Na2O2H2SeCl4 (Cmc21); ML-r2SCAN meta-GGA; size of hydrostatic d: 4.7 pC/N
Mg3Te2Se (No. 189); ML-r2SCAN meta-GGA; highest phonon frequency: 321 cm-1
NiZr4Sb (C2/c); ML-r2SCAN meta-GGA; elastic constant (C13): 77 GPa
Pd-Au-Zn compound Pd4AuZn10 (No. 187); ML-r2SCAN meta-GGA; unscreened plasma energy of free electrons: 6.8 eV
Sc2ZnSi5 (scandium zinc silicide) (No. 55); ML-r2SCAN meta-GGA; unscreened plasma energy of free electrons: 5.0 eV
Cu2CdSnSe4 (copper cadmium tin selenide) (No. 121), antisite Cu on the Cd sublattice (Cu_Cd); ML-r2SCAN with HSE06 band edges (remark: further charges may be stable); transition level below conduction band (0/-1): 0.5 eV
Sn3Se5 (tin selenide) (No. 164); ML-r2SCAN+rVV10; reflectance (633 nm): 33 %
Pd(111) on GaN(11−20) (wurtzite structure); ML-r2SCAN+rVV10 (remark: this method failed a lab check); work of adhesion (at most twice the metal's surface energy): 2.2 J/m²